BeAl2GeAs4 [I-4, #82]
functional: ML-r2SCAN+rVV10
formation energy: -0.40 eV/atom